Compound; Space group; Functional; ρλ along the worst axis [×10⁻¹⁶ Ω m²]
MgTaMo14; Cmmm; ML-r²SCAN; 14.4
Ta-Mo compound Ta2Mo3; P4/mmm; ML-r²SCAN; 9.9
nickel gallium phosphide Ni5GaP; P4/mmm; ML-r²SCAN; 32.8
Sr-Ag-Ga-Al compound SrAgGa2Al; I-4m2; ML-r²SCAN; 16.4
CaBaCu2SbSi; P3m1; ML-r²SCAN; 212
HfSc3V8Ge6As6; I4/mmm; ML-r²SCAN; 61
Nb-Ag-Pt-Au compound NbAg16Pt2Au; P4/mmm; ML-r²SCAN; 23.2
Al-Fe-Co-Tc compound Al6Fe14Co5Tc; P4/mmm; ML-r²SCAN; 20.9
Sc-Au-Pt compound Sc3Au2Pt3; P-62m; ML-r²SCAN; 17.6
Zr4PtAlN2; P-6m2; ML-r²SCAN; 42.3
LaNi3SbB; P6/mmm; ML-r²SCAN; 19.8
Hf-Ti-Ir compound Hf5TiIr4; P4/mmm; ML-r²SCAN; 41.5
Ca6LaMg3GaIr2; Cm; ML-r²SCAN; 37.2
LaNi3Ge2; Imma; ML-r²SCAN; 21.3
LaZr7TaPt3C5; R-3m; ML-r²SCAN; 41.2
yttrium zinc germanide Y2ZnGe; P21/m; ML-r²SCAN; 38.1
tungsten rhodium germanide W2Rh3Ge3; C2/c; ML-r²SCAN; 34.7
Ni-Mn compound NiMn2; C2/m; ML-r²SCAN; 32.9
Zr-Cu-Sr compound Zr3CuSr3; Imm2; ML-r²SCAN; 85
Er6Mg3AlGaPd7; P2/m; ML-r²SCAN; 28.1
Ca-Ga-Ni-Au compound Ca2Ga7Ni2Au2; P-4m2; ML-r²SCAN; 24.8
calcium cerium sulfide CaCe4S5; I4/m; ML-r2SCAN+rVV10; 27.2
Sn7AsSe4O2; P-4m2; ML-r2SCAN+rVV10; 115
Sr3SbP2; P-3m1; ML-r²SCAN; 190
SrAg6Li2; P4/mmm; ML-r²SCAN; 16.9
Si7Ga2; P-31m; ML-r²SCAN; 102
YZrAlCuPo3Rh; Imm2; ML-r²SCAN; 162
Ba-Zn-Al compound BaZn9Al3; C2/m; ML-r²SCAN; 19.6
Hf6Fe2Sn4Ir3Rh3; I-4m2; ML-r²SCAN; 108
CeThNi2Ge4Ir2; I4/mmm; ML-r²SCAN; 34.9
La-Zn-Bi compound La6ZnBi2; Amm2; ML-r2SCAN+rVV10; 82
Ca3Cu7Si4; C2/m; ML-r²SCAN; 30.0